A fitted model's guesses for real and hypothetical materials (not calculations):

At the ML-r2SCAN+U level, trigonal Pt₃Cu₄V₂BeO₁₀ (#149) shows a shear modulus μ of 47.4 GPa.
According to ML-r²SCAN, a (11-21) slab of hexagonal BeAu₂Pd₃Mg₃ (#189) has a surface energy γ of 1.18 J/m^2.
According to ML-r2SCAN with HSE06 band edges, a Ti dopant on an Y site in rhombohedral ZnYPO (#166) (in the growth limit that most favours this defect) (remark: further charges may be stable) has an E_form (E_F at midgap) of 1.49 eV.
At the ML-r²SCAN level, a (-232) slab of triclinic UVO₁₁AsSe (#2) shows a surface energy γ of 0.30 J/m^2.
At the ML-r2SCAN with HSE06 band edges level, a W dopant on an Ir site in triclinic BaRaGe₅Ir₅O₂₂ (#2) (in the growth limit that most favours this defect) (remark: further charges may be stable) shows an E_form (E_F at midgap) of 1.22 eV.
At the ML-r2SCAN+rVV10 with HSE06 band edges level, KBr (100) with a CaCrO₄ (100) overlayer shows a valence band offset E_v(film) − E_v(substrate) of -1.37 eV.
At the ML-r²SCAN level, a (0001) slab of rhombohedral TaC₂N₄ (#160) shows a surface energy γ of 0.08 J/m^2.
At the ML-r2SCAN+rVV10 level, R-3m Bi(01-12) on Fddd Sc2Te3(001) (remark: this method failed a lab check) shows a work of separation W_sep of 0.40 J/m^2.
At the ML-r2SCAN with HSE06 band edges level, ScNi2Ga on AlGaN2(000-1) (remark: this method failed a lab check) shows a Schottky barrier to the conduction band of 1.39 eV.
At the ML-r2SCAN+rVV10 level, monoclinic BiK₃Br₆ (#14) shows an E_f of -1.55 eV per atom.
According to ML-GGA-PBEsol, Mo4NdU4As2P2O6 (I4/mmm) has a room-temperature resistivity of 73 μΩ·cm.
At the ML-r²SCAN level, crystalline Ti3Sb on amorphous Al2O3 (remark: a learned potential made the glass) shows an unrelaxed W_sep of 2.68 J/m^2.